{"compound": "Fe(110) (Im-3m) on top of Lu2O3(110) (Ia-3)", "method": "ML-r²SCAN+rVV10", "remark": "this method failed a lab check", "work of separation W_sep [J/m2]": 1.6}
{"compound": "VSi2(0001)–Ni(001) interface", "method": "ML-r²SCAN+rVV10", "remark": "this method failed a lab check", "work of separation W_sep [J/m2]": 4.8}
{"compound": "cubic P1 S3 Sc3", "space_group": "Pm-3m", "method": "ML-r²SCAN+rVV10", "bulk modulus B [GPa]": 95}
{"compound": "Re(0001)/1L-ZrNCl contact", "method": "ML-r²SCAN+rVV10 with HSE06 band edges", "remark": "this method failed a lab check", "n-type Schottky barrier height [eV]": 0.1}
{"compound": "NbPb2C2", "space_group": "Cmcm", "system": "(151) surface", "method": "ML-RPBE", "Ead of H using RPBE [eV]": 0.1}
{"compound": "hexagonal Hf1 Mg1 S2", "space_group": "P63/mmc", "system": "(11-20) slab", "method": "ML-r²SCAN", "surface energy γ [J/m2]": 1.2}
{"compound": "Pb18H20N4NiO6", "space_group": "P-1", "system": "(-111) surface, from the bulk band edges", "method": "ML-HSE", "VBM depth below vacuum [eV]": 4.4}
{"compound": "hexagonal carborundum", "space_group": "P63mc", "system": "substitutional Cr on the Si site", "method": "ML-r²SCAN with HSE06 band edges", "remark": "further charges may be stable", "acceptor level (-1/0) above Ev [eV]": 2.6}
{"compound": "a-Si21Al10.7Sr5.2O63.2", "method": "ML-HSE", "remark": "a learned potential made the glass", "predicted Eg (with band tails) [eV]": 5.6}
{"compound": "a-La15.3Si13.1Y9O62.6", "method": "an ML model of a learned potential", "mass density ρm [g/cm³]": 4.9}
{"compound": "Na2PbMnBr6", "space_group": "R3", "system": "(10-17) surface, from the bulk band edges", "method": "ML-HSE", "VBM depth below vacuum [eV]": 7.0}
{"compound": "Rh(100) (Fm-3m) on top of BaAl2Te4(100) (P4/nbm)", "method": "ML-r²SCAN+rVV10", "remark": "this method failed a lab check", "work of separation W_sep [J/m2]": 2.3}
{"compound": "Pt3Zn/3C-SiC(110) metal-semiconductor junction", "method": "ML-r²SCAN", "energy per unit interface area [J/m2]": 0.7}
{"compound": "orthorhombic Cr1 N2 Th1", "space_group": "Pmmn", "system": "(011) slab", "method": "ML-RPBE", "Ead of C using RPBE [eV]": 2.3}
{"compound": "monoclinic LaTlH10W2C7O12", "space_group": "C2/m", "method": "ML-r²SCAN", "predicted band gap [eV]": 3.5}
{"compound": "Al0.75Ga0.25Sb/InAs on In0.125Al0.875Sb(001)", "method": "ML-HSE06 with spin–orbit coupling", "remark": "this method failed a lab check", "conduction band step from Al0.75Ga0.25Sb to InAs [eV]": -1.4}
{"compound": "rhombohedral Al1 Li1 N28 Si13 W7", "space_group": "R3", "method": "ML-r²SCAN+rVV10", "predicted band gap [eV]": 2.0}
{"compound": "amorphous SiO2/HfO2 interface modified by an oxide layer of 75 at.% Li and 25 at.% B on a cation basis", "method": "ML-r²SCAN", "remark": "a learned potential made the glass; this method failed a lab check; the HfO2 is largely crystalline", "threshold voltage shift [V]": -0.81}
{"compound": "tetragonal As2 Co1 U1", "space_group": "P4/nmm", "system": "neutral vacant As site, under arsenic-rich conditions", "method": "ML-r²SCAN", "ΔEf [eV]": 2.1}
{"compound": "a-Si:H (48 at.% H, ρ = 1.839 g/cm³)", "method": "ML-r²SCAN+rVV10", "remark": "a learned potential made the glass", "Young's modulus E [GPa]": 51}
{"compound": "Cu2HgSiTe2Ga2", "space_group": "Fmm2", "system": "(010) surface", "method": "ML-r²SCAN+rVV10", "surface energy γ [J/m2]": 0.5}
{"compound": "ZnBeSi2N4", "space_group": "I-4", "system": "In on Si's site", "method": "ML-HSE", "remark": "further charges may be stable", "acceptor level (-1/0) above Ev [eV]": 0.9}
{"compound": "Os(0001) on SnO(001) (litharge structure)", "method": "ML-r²SCAN+rVV10 with HSE06 band edges", "n-type Schottky barrier height [eV]": -0.1}
{"compound": "rhombohedral Ir18 La11 Mn3", "space_group": "R-3", "method": "ML-r²SCAN", "bulk modulus B [GPa]": 144}